Surrogate-model predictions

compound	functional	remark	separation work [J m⁻²]
tetragonal Ba2Nb5O9(001)/PbFCl-type NdOCl(001) stack	ML-estimated r2SCAN+rVV10	this method failed a lab check: work of separation	0.95
pyrochlore Bi2Ru2O7(111)/rhombohedral Ge4As2Te7(0001) stack	ML-estimated r2SCAN+rVV10	this method failed a lab check: work of separation	0.57
Pm-3m LaZn(111) on Fm-3m TaC(100)	ML-estimated r2SCAN+rVV10	-	2.09
cubic ZrIr3(111)/hexagonal Nb4AlC3(0001) stack	ML-estimated r2SCAN+rVV10	-	5.33
WC-type ZrTe(11-20)/tetragonal ZrH2(112) stack	ML-estimated r2SCAN+rVV10	-	1.62
α-Ti3AlC2(0001)/rhombohedral MgB9N(0001) stack	ML-estimated r2SCAN+rVV10	this method failed a lab check: work of separation	3.51
Pbcn V2C(110) on Fm-3m NdSe(100)	ML-estimated r2SCAN+rVV10	-	2.45
monoclinic TaAs2(20-1)/cubic Li2Te(110) stack	ML-estimated r2SCAN+rVV10	this method failed a lab check: work of separation	0.56
trigonal Nd2O2Se(0001)/scheelite-type CaZnF4(001) stack	ML-estimated r2SCAN+rVV10	-	1.17
cubic Ir3Ge7(100)/orthorhombic RuAs2(101) stack	ML-estimated r2SCAN+rVV10	this method failed a lab check: work of separation	2.31
trigonal MgAl2C2(0001)/fluorite CaF2(111) stack	ML-estimated r2SCAN+rVV10	-	0.51
P63/mmc Be(10-11) on Pm-3m CsCl(110)	ML-estimated r2SCAN+rVV10	this method failed a lab check: work of separation	0.35
P6/mmm FeSn(10-10) on P42/ncm AuI(001)	ML-estimated r2SCAN+rVV10	this method failed a lab check: work of separation	0.47
cubic Pd3Sn(111)/orthorhombic CrB(010) stack	ML-estimated r2SCAN+rVV10	-	3.48
cubic Fe(110)/rhombohedral Y6WO12(01-12) stack	ML-estimated r2SCAN+rVV10	this method failed a lab check: work of separation	1.21
tetragonal Mo3B2(110)/SnSe(100) [Pnma] stack	ML-estimated r2SCAN+rVV10	this method failed a lab check: work of separation	2.24